Estimates from a network trained on simulations.

When In0.0625Al0.5625Ga0.375N/aluminum nitride on Al0.1875Ga0.8125N(10−10) is calculated with ML-HSE06+SOC (remark: this method failed a lab check), the electron barrier from the first layer into the second is 0.83 eV.

We ran ML-r2SCAN meta-GGA on PdCu on top of aluminum nitride (10-10) and found that its interface energy is 2.19 J/m².

When Pt3Sn(111) on MgSiN2(100) (β-NaFeO2 structure) is calculated with ML-r²SCAN+rVV10 with HSE06 band edges, the electron barrier is 3.68 eV.

When the (111) surface of Cs2SnZnCl6 (Fm-3m) is calculated with ML-r2SCAN meta-GGA, the ionization potential is 5.43 eV.

We ran ML-HSE06 hybrid DFT on In6B2O7 (Pc) and found that its estimated band gap is 0.71 eV.

When Pt(001) on GeO2(101) (rutile structure) is calculated with ML-r²SCAN+rVV10 (remark: this method failed a lab check), the work of separation is 1.60 J/m².

When the ML lead iodide/vanadium ditelluride interface is calculated with ML-r²SCAN+rVV10 with HSE06 band edges (remark: this method failed a lab check), the electron barrier is 0.61 eV.

When GaRhMn (P6_3/mmc) is calculated with ML-r2SCAN meta-GGA, the bulk modulus is 154 GPa.

We ran ML-r²SCAN+rVV10 on orthorhombic lanthanum yttrium oxide (110) covered by tetragonal Mn3Ga (001) (remark: this method failed a lab check) and found that its work of separation is 1.48 J/m².

We ran ML-r²SCAN+rVV10 with HSE06 band edges on monolayer Bi2Te3 on Ni(100) (remark: this method failed a lab check) and found that its electron barrier is -0.61 eV.

When tetragonal Cu2CdSiTe4 (001) covered by tetragonal Ti5Se4 (110) is calculated with ML-r²SCAN+rVV10 (remark: this method failed a lab check), the work of separation is 0.62 J/m².

We ran an ML model of a dielectric-dependent hybrid+SOC on β-Al0.75In0.5Ga0.75O3/β-Al0.25In0.25Ga1.5O3 on β-Ga2O3(001) (remark: this method failed a lab check) and found that its electron barrier from the first layer into the second is -0.03 eV.

We ran ML-r²SCAN+rVV10 on a-(ZrO2)0.456(TiO2)0.256(Sc2O3)0.111(HfO2)0.178 (remark: a learned potential made the glass) and found that its density is 5.56 g/cm³.

When GaCd2NaTe4 (I-42m) is calculated with ML-r²SCAN+rVV10, the shear modulus is 9.6 GPa.

We ran ML-r2SCAN meta-GGA on RbLaMo2O8 (C2/m) and found that its static dielectric constant is 10.4.

When the (20-21) surface of Pd6Ge2Sb (P-62m) is calculated with ML-r2SCAN meta-GGA, the work function is 4.68 eV.

We ran ML-r2SCAN meta-GGA on amorphous Si86Mg9Y5 oxide (remark: a learned potential made the glass) and found that its formation energy is -2.95 eV/atom.

When N and C on each other's sites in C16H16N2 (P21/c) (charge: 0) is calculated with ML-r²SCAN+rVV10, the energy to exchange two nearby atoms is 0.32 eV.

When In0.5Al0.375Ga0.125As/GaAs0.9375Sb0.0625 on GaAs(001) is calculated with ML-HSE06+SOC (remark: this method failed a lab check), the hole barrier from the first layer into the second is -0.15 eV.

When BiAlTiSc3SrO11 (P-1) is calculated with ML-r2SCAN meta-GGA, the bulk modulus is 149 GPa.

We ran ML-r²SCAN+rVV10 on a (101) slab of Al2Ca3P4 (C2/c) and found that its ionization potential is 4.32 eV.

We ran ML-r²SCAN with hybrid band edges on amorphous Ga2Hf2O7 on InGaP2 (remark: a learned potential made the glass; this method failed a lab check) and found that its electron barrier is 1.23 eV.

When amorphous Si66B34 oxynitride with 18% N is calculated with ML-r2SCAN meta-GGA (remark: a learned potential made the glass), the static dielectric constant is 4.17.

When a dilute Si impurity in hafnium (P6_3/mmc) is calculated with ML-r2SCAN meta-GGA, the heat of solution from its element is -0.59 eV.